junction between LaLuO$_3$ and BiScO$_3$, coherently strained to (001)-oriented PbHfO$_3$
functional: an ML model of a dielectric-dependent hybrid + spin-orbit coupling
remark: this method failed a lab check
VBO (LaLuO$_3$ − BiScO$_3$): -0.37 eV

β-Al0.25In0.5Ga1.25O3/β-Al0.25Ga1.75O3 on β-Al1.25In0.5Ga0.25O3(−201)
functional: an ML model of a dielectric-dependent hybrid + spin-orbit coupling
remark: this method failed a lab check
VBO (β-Al$_{0.25}$In$_{0.5}$Ga$_{1.25}$O$_3$ − β-Al$_{0.25}$Ga$_{1.75}$O$_3$): 0.33 eV

AgTaO3/Ba0.5Pb0.5Zr0.75Ti0.25O3 on YLuO3(001)
functional: an ML model of a dielectric-dependent hybrid + spin-orbit coupling
remark: this method failed a lab check
VBO (AgTaO$_3$ − Ba$_{0.5}$Pb$_{0.5}$Zr$_{0.75}$Ti$_{0.25}$O$_3$): -0.01 eV

junction between β-Al$_{0.5}$In$_{0.5}$GaO$_3$ and β-(Al$_{0.125}$Ga$_{0.875}$)$_2$O$_3$, coherently strained to (001)-oriented β-AlGaO$_3$
functional: an ML model of a dielectric-dependent hybrid + spin-orbit coupling
remark: this method failed a lab check
VBO (β-Al$_{0.5}$In$_{0.5}$GaO$_3$ − β-Al$_{0.25}$Ga$_{1.75}$O$_3$): 0.32 eV